Within ML-HSE, Gd2MgO4 (space group Pbam) is found to have an optical permittivity ε_opt of 3.8.

Al6Si4Ge2O21 (space group Pnnm) was studied in ML-r²SCAN, where its optical permittivity ε_opt equals 2.7.

PtLiNaSe3 (space group C2/m) was studied in ML-HSE, where its optical permittivity ε_opt equals 9.

W2Sr3O9 (space group C2/c) was studied in ML-HSE, where its optical permittivity ε_opt equals 4.1.